Estimated by a model fitted to DFT

Within estimated HSE06, the In-In pair ($\mathrm{In_{Ga}}$–$\mathrm{In_{Ga}}$) in zinc-blende GaP is found to have an E$_b$ (Fermi energy at the valence band edge, positive means attraction) of 0 eV. Within ML-estimated HSE06, Y on Cu's site next to a vacancy of O in Cu2O (space group Pn-3m) (remark: shallow levels aren't counted) is found to have an E(2+/+) - E$_{VBM}$ of 1.09 eV. N migration by the vacancy mechanism in Si (space group Fd-3m) (diamond-cubic, on Si's site, paired with a vacancy of Si, charge +2) was studied in ML-estimated r2SCAN, where its migration barrier equals 2.9 eV. The In-As pair ($\mathrm{In_{Hf}}$–$\mathrm{As_{Hf}}$) in monoclinic HfO$_2$ was studied in surrogate HSE06, where its E$_b$ (neutral defects, positive means attraction) equals 3.36 eV. C on Ga's site next to Ti on Ga's site in beta-Ga2O3 (space group C2/m) was studied in estimated HSE06, where its E$_b$ (Fermi energy at mid-gap, positive means attraction) equals 0.07 eV. Within estimated r2SCAN, diffusion of interstitial Sb in wurtzite BeO (charge state -1) is found to have a migration barrier of 1.06 eV. Within surrogate HSE06, the Ni-Fe pair ($\mathrm{Ni_{i}}$–$\mathrm{Fe_{Al}}$) in wurtzite AlN (space group P6$_3$mc) (remark: shallow levels aren't counted) is found to have an E(+/0) - E$_{VBM}$ of 2.46 eV. Within ML-HSE06, the Zr-Zr pair ($\mathrm{Zr_{Si}}$–$\mathrm{Zr_{C}}$) in 4H-SiC is found to have an E$_b$ ($\mathrm{Zr_{C}}^{•}$ + $\mathrm{Zr_{Si}}^{×}$ → ($\mathrm{Zr_{C}}$-$\mathrm{Zr_{Si}}$)$^{•}$, positive means attraction) of 0.78 eV. Within surrogate HSE06, As on Ti's site next to Te on O's site in anatase TiO2 (space group I41/amd) is found to have an E$_b$ (Fermi energy at the conduction band edge, positive means attraction) of 0.66 eV. Within surrogate HSE06, S on N's site next to interstitial Ni in wurtzite GaN (space group P63mc) is found to have an E$_b$ ($\mathrm{S_{N}}^{•}$ + $\mathrm{Ni_{i}}^{••}$ → ($\mathrm{S_{N}}$-$\mathrm{Ni_{i}}$)$^{•••}$, positive means attraction) of -1.23 eV. The Sr-Sc pair ($\mathrm{Sr_{Si}}$–$\mathrm{Sc_{Si}}$) in beta-Si$_3$N$_4$ was studied in surrogate HSE06, where its E$_b$ ($\mathrm{Sc_{Si}}^{×}$ + $\mathrm{Sr_{Si}}^{•}$ → ($\mathrm{Sc_{Si}}$-$\mathrm{Sr_{Si}}$)$^{•}$, positive means attraction) equals 0.97 eV. The vacancy-Mg pair ($\mathrm{v_{Si}}$–$\mathrm{Mg_{Si}}$) in sinoite (Si$_2$N$_2$O) was studied in ML-HSE06, where its E$_b$ ($\mathrm{Mg_{Si}}$′ + $\mathrm{v_{Si}}^{•}$ → ($\mathrm{Mg_{Si}}$-$\mathrm{v_{Si}}$)$^{×}$, positive means attraction) equals 2.67 eV. The O-Be pair ($\mathrm{O_{i}}$–$\mathrm{Be_{Hf}}$) in HfZrO$_4$ (space group Pc) (atomically ordered alloy) was studied in ML-estimated HSE06, where its E$_b$ ($\mathrm{Be_{Hf}}$′′ + $\mathrm{O_{i}}^{×}$ → ($\mathrm{Be_{Hf}}$-$\mathrm{O_{i}}$)′′, positive means attraction) equals 0.91 eV. Within ML-estimated HSE06, Hf on Si's site next to Sb on Si's site in α-quartz SiO2 (space group P3221) is found to have an E$_b$ ($\mathrm{Hf_{Si}}^{×}$ + $\mathrm{Sb_{Si}}^{•}$ → ($\mathrm{Hf_{Si}}$-$\mathrm{Sb_{Si}}$)$^{•}$, positive means attraction) of 0.06 eV. Within ML-HSE06, Si on Al's site next to Y on Al's site in theta-Al2O3 (space group C2/m) (remark: shallow levels aren't counted) is found to have an E(+/−) - E$_{VBM}$ of 5.93 eV. The Ta-Mo pair ($\mathrm{Ta_{Sn}}$–$\mathrm{Mo_{Sn}}$) in rutile SnO$_2$ was studied in surrogate HSE06, where its E$_b$ (neutral defects, positive means attraction) equals 0.21 eV. Within ML-estimated HSE06, the Ga-Ca pair ($\mathrm{Ga_{i}}$–$\mathrm{Ca_{Ga}}$) in zinc-blende GaSb is found to have an E$_b$ ($\mathrm{Ca_{Ga}}$′ + $\mathrm{Ga_{i}}^{•••}$ → ($\mathrm{Ca_{Ga}}$-$\mathrm{Ga_{i}}$)$^{••}$, positive means attraction) of 1.08 eV. Diffusion of interstitial C in garnet Y$_3$Al$_5$O$_{12}$ (charge state +4) was studied in surrogate r2SCAN, where its migration barrier equals 1.44 eV. Within estimated HSE06, Li on Zn's site next to Y on Ga's site in InGaZnO4 (space group P2/m) (an ordered alloy) (remark: shallow levels aren't counted) is found to have an E(0/−) - E$_{VBM}$ of 0.69 eV. The vacancy-Sn pair ($\mathrm{v_{Ge}}$–$\mathrm{Sn_{Si}}$) in zinc-blende SiGe (atomically ordered alloy) was studied in surrogate HSE06 (remark: shallow levels aren't counted), where its E(0/−) - E$_{VBM}$ equals 0.5 eV. Within ML-estimated HSE06, the vacancy-Ga pair ($\mathrm{v_{W}}$–$\mathrm{Ga_{W}}$) in 2H-WSe$_2$ (space group P6$_3$/mmc) is found to have an E$_b$ ($\mathrm{Ga_{W}}$′ + $\mathrm{v_{W}}^{×}$ → ($\mathrm{Ga_{W}}$-$\mathrm{v_{W}}$)′, positive means attraction) of 0.9 eV. Within estimated HSE06, the N-H pair ($\mathrm{N_{i}}$–$\mathrm{H_{i}}$) in zincite (ZnO) is found to have an E$_b$ (Fermi energy at the conduction band edge, positive means attraction) of 1.79 eV. Within surrogate r2SCAN, diffusion of interstitial Ni in monoclinic ZrO$_2$ (charge state +1) is found to have a migration barrier of 2.5 eV. Within surrogate HSE06, the Ni-Ta pair ($\mathrm{Ni_{i}}$–$\mathrm{Ta_{Y}}$) in bixbyite Y$_2$O$_3$ is found to have an E$_b$ (neutral defects, positive means attraction) of 0.8 eV. Within ML-predicted r2SCAN, diffusion of interstitial Br in hexagonal La$_2$O$_3$ (charge state -1) is found to have a migration barrier of 0.98 eV. Within ML-predicted HSE06, the vacancy-Y pair ($\mathrm{v_{O}}$–$\mathrm{Y_{Ce}}$) in fluorite CeO$_2$ is found to have an E$_b$ ($\mathrm{Y_{Ce}}$′ + $\mathrm{v_{O}}^{•}$ → ($\mathrm{Y_{Ce}}$-$\mathrm{v_{O}}$)$^{×}$, positive means attraction) of 0.5 eV. Si on C's site next to interstitial F in C (space group Fd-3m) was studied in ML-predicted HSE06, where its E$_b$ ($\mathrm{Si_{C}}^{×}$ + $\mathrm{F_{i}}$′ + h⁺ → ($\mathrm{Si_{C}}$-$\mathrm{F_{i}}$)$^{×}$, positive means attraction) equals 0.55 eV. The N-Ca pair ($\mathrm{N_{O}}$–$\mathrm{Ca_{In}}$) in cubic In$_2$O$_3$ was studied in ML-HSE06 (remark: shallow levels aren't counted), where its E(3+/2+) - E$_{VBM}$ equals 1.23 eV. Within ML-predicted HSE06, a vacancy of Cd next to interstitial Be in zinc-blende CdTe (space group F-43m) is found to have an E$_b$ (Fermi energy at the valence band edge, positive means attraction) of 0.82 eV. Within estimated HSE06, the Ta-C pair ($\mathrm{Ta_{In}}$–$\mathrm{C_{P}}$) in zinc-blende InP (space group F-43m) is found to have an E$_b$ (neutral defects, positive means attraction) of 1.67 eV. Within ML-HSE06, the Sn-Al pair ($\mathrm{Sn_{Mg}}$–$\mathrm{Al_{Mg}}$) in rock-salt MgO is found to have an E$_b$ (neutral defects, positive means attraction) of 0.76 eV. I migration by the vacancy mechanism in ZnS (space group F-43m) (zinc-blende, on S's site, paired with a vacancy of S, charge +1) was studied in ML-estimated r2SCAN, where its migration barrier equals 2.7 eV.